Learned estimates of DFT results (not simulated directly).

ML-r2SCAN meta-GGA gives In₂IrRhMg₄ (P-6m2, hexagonal) a ρλ product along the best axis of 10.4 ×10⁻¹⁶ Ω m².
ML-r2SCAN meta-GGA predicts that CuInNS (R3m) has a CIELAB lightness of 47.1.
ML-r2SCAN meta-GGA predicts that ZrGaFeGe (F-43m, cubic) has an interband ε2 at 3 eV of 18.5.
ML-r2SCAN meta-GGA gives ZnP₄Ir (F-43m, cubic) a bare intraband plasma frequency ħω_p of 3.07 eV.
ML-r2SCAN meta-GGA predicts that Ir₅CrTi₂ (Cmmm, orthorhombic) has a reflectance dip wavelength of 650 nm.
ML-r2SCAN shifted to the HSE06 gap + spin-orbit coupling predicts that CsBiO2 (R-3m) has a refractive index perpendicular to the c axis at 589 nm of 2.37.
ML-r2SCAN meta-GGA predicts that In₂Mg₂Ge₃AsN₉ (P2₁/c, monoclinic) (absolute temperature 300 K) has a percentage contribution of four-phonon processes to the scattering of heat-carrying phonons of 3.97.
ML-r2SCAN meta-GGA predicts that Ir₇Ti₃P₄ (C2/m, monoclinic) has an interband ε2 at 1.5 eV of 26.0.
ML-r2SCAN+rVV10 predicts that a Mo(110) coating on Ru-terminated RuSi(111) has an equilibrium interface separation deq of 1.97 Å.
ML-r2SCAN+rVV10 gives BiK₃As₆Se₁₂ (P-3, trigonal) a cohesion energy of 3.04 eV/atom.
ML-r2SCAN meta-GGA predicts that AgRh₂Fe₂ (P4/mbm, tetragonal) has a current spin polarization of 54 %.
ML-r2SCAN+rVV10 gives AsP (Cmce, orthorhombic) a width of the widest forbidden frequency range between phonon bands of 53 cm-1.